To the reader: each result here is what a machine-learned model estimates the named functional would give, not a calculation or measurement. Some random noise has been added.

The predicted binding energy (neutral pair relative to its separate neutral parts, positive if bound) for a single Ru atom replacing Si next to substitutional In on the Si site in SiGe, using ML-HSE06, is 0.1 eV.
Estimated interstitial-to-cluster binding energy for a single As3V defect in silicon after capturing a single Na interstitial (remark: all defects neutral) (ML-HSE06): 2.44 eV.
[ML-HSE06] The binding energy (neutral pair relative to its separate neutral parts, positive if bound) for Nb at a site normally held by Ge immediately neighbouring a single Pt atom replacing Ge in SiGe (F-43m) is 1.9 eV.
ML-HSE06 defect-pair binding energy (all species neutral, positive for attraction) for Pd at a site normally held by Ge paired with Y occupying one Ge site at nearest-neighbour distance in SiGe (F-43m): 1.5 eV.
The ML-HSE06 functional places the defect-pair binding energy for a single Pd atom replacing Si next to P on the Si sublattice in Si (Fd-3m) (remark: all defects neutral) at 1.8 eV.
For the capture energy (drop in energy on adding one neutral interstitial to the neutral cluster) of a vacancy with one N on neighbouring lattice sites in Ge with interstitial Cl attached, ML-HSE06 yields 3.3 eV.
For reference, the ML-HSE06 neutral-pair binding energy for a single Pd interstitial immediately neighbouring an interstitial Pt atom in germanium is 1.0 eV.
